# Properties predicted by machine learning (not calculations)

When Ba3Y2O6 (Pbam) is calculated with ML-r²SCAN, the mean lattice thermal conductivity with one isotope of each element at 300 K by the Boltzmann equation in r2SCAN is 2.5 W/(m K). When BaC2K2O6 (R-3m) (at 300 kelvin) is calculated with ML-r²SCAN, the isotopically pure lattice thermal conductivity is 0.9 W/(m K). We ran ML-r²SCAN on Ba2Be2Se3Sr4Te5 (P41) (at 300 kelvin) and found that its isotopically pure lattice thermal conductivity is 1.0 W/(m K). When As6Ca5In2 (Pbam) (at 300 kelvin) is calculated with ML-r²SCAN, the isotopically pure lattice thermal conductivity is 2.0 W/(m K). When nickel orthoarsenate (P-1) (at 300 kelvin) is calculated with ML-r²SCAN+U, the isotopically pure lattice thermal conductivity is 7 W/(m K). When CuLa2O6Rh (P21/c) (at 300 kelvin) is calculated with ML-r²SCAN, the isotopically pure lattice thermal conductivity is 4 W/(m K). When Be2O3Zn (I-4m2) (temperature: 300) is calculated with ML-r²SCAN, the mean lattice thermal conductivity with one isotope of each element at 300 K by the Boltzmann equation in r2SCAN is 50 W/(m K). When AlCr2N3 (P-3m1) (temperature: 300) is calculated with ML-r²SCAN+rVV10, the mean lattice thermal conductivity with one isotope of each element at 300 K by the Boltzmann equation in r2SCAN is 56 W/(m K). We ran ML-r²SCAN on Ag3Nd3O9PdZn (R-3m) (at 300 kelvin) and found that its isotopically pure lattice thermal conductivity is 3.1 W/(m K). We ran ML-r²SCAN on B2Ca4InO10Sc (P2/m) (temperature: 300) and found that its mean lattice thermal conductivity with one isotope of each element at 300 K by the Boltzmann equation in r2SCAN is 2.9 W/(m K). When Ag2In2Te3S (C2) is calculated with ML-r²SCAN+rVV10, the mean lattice thermal conductivity with one isotope of each element at 300 K by the Boltzmann equation in r2SCAN is 0.8 W/(m K). When AgC2MgO6 (P-1) is calculated with ML-r²SCAN, the mean lattice thermal conductivity with one isotope of each element at 300 K by the Boltzmann equation in r2SCAN is 7 W/(m K). When ZrIrBi (F-43m) (at 300 K) is calculated with ML-r²SCAN, the isotopically pure lattice thermal conductivity is 14 W/(m K). When HoMnPS (P21/c) (temperature: 300) is calculated with ML-r²SCAN+rVV10, the mean lattice thermal conductivity with one isotope of each element at 300 K by the Boltzmann equation in r2SCAN is 5 W/(m K). We ran ML-r²SCAN+rVV10 on F2Nb2O6Sn (P-3) (at 300 kelvin) and found that its isotopically pure lattice thermal conductivity is 6 W/(m K). When MgIn2O4 (R3m) (at 300 K) is calculated with ML-r²SCAN, the isotopically pure lattice thermal conductivity is 15 W/(m K). We ran ML-r²SCAN+rVV10 on K3P2Pd2S5Sc (R3m) and found that its mean lattice thermal conductivity with one isotope of each element at 300 K by the Boltzmann equation in r2SCAN is 1.0 W/(m K). When Li2BaHfS4 (I-42m) (at 300 K) is calculated with ML-r²SCAN, the isotopically pure lattice thermal conductivity is 2.1 W/(m K). When BeNaO4V (I-4) is calculated with ML-r²SCAN, the mean lattice thermal conductivity with one isotope of each element at 300 K by the Boltzmann equation in r2SCAN is 5 W/(m K). When BaGaAlO4 (C2) is calculated with ML-r²SCAN, the mean lattice thermal conductivity with one isotope of each element at 300 K by the Boltzmann equation in r2SCAN is 1.9 W/(m K). We ran ML-r²SCAN+rVV10 on AlGeTe (R-3m) (at 300 kelvin) and found that its isotopically pure lattice thermal conductivity is 21 W/(m K). We ran ML-r²SCAN+U on Ba8BeO16Sn7 (P1) (at 300 kelvin) and found that its isotopically pure lattice thermal conductivity is 1.0 W/(m K). When BS8W3 (Pmc21) (temperature: 300) is calculated with ML-r²SCAN+rVV10, the mean lattice thermal conductivity with one isotope of each element at 300 K by the Boltzmann equation in r2SCAN is 33 W/(m K). We ran ML-r²SCAN on MgO8Sc2Si2 (Pnma) (temperature: 300) and found that its mean lattice thermal conductivity with one isotope of each element at 300 K by the Boltzmann equation in r2SCAN is 6 W/(m K). We ran ML-r²SCAN on CsAu (F-43m) (at 300 K) and found that its isotopically pure lattice thermal conductivity is 0.7 W/(m K). We ran ML-r²SCAN on CaNb2O4 (Pbcm) and found that its mean lattice thermal conductivity with one isotope of each element at 300 K by the Boltzmann equation in r2SCAN is 25 W/(m K). We ran ML-r²SCAN on Co4Ge3Sb6Te3 (R-3) (temperature: 300) and found that its mean lattice thermal conductivity with one isotope of each element at 300 K by the Boltzmann equation in r2SCAN is 6 W/(m K). We ran ML-r²SCAN+U on CrTiAsO6 (P-31c) (at 300 K) and found that its isotopically pure lattice thermal conductivity is 15 W/(m K). When AgAl2CuO4 (I-42m) (at 300 kelvin) is calculated with ML-r²SCAN, the isotopically pure lattice thermal conductivity is 5 W/(m K). When Rb2KTiOF5 (I4mm) (at 300 K) is calculated with ML-r²SCAN, the isotopically pure lattice thermal conductivity is 1.1 W/(m K). When calcium nitride chloride (R-3m) is calculated with ML-r²SCAN+rVV10, the mean lattice thermal conductivity with one isotope of each element at 300 K by the Boltzmann equation in r2SCAN is 8 W/(m K). When InLa6O12Sc (C2) (at 300 kelvin) is calculated with ML-r²SCAN, the isotopically pure lattice thermal conductivity is 5 W/(m K).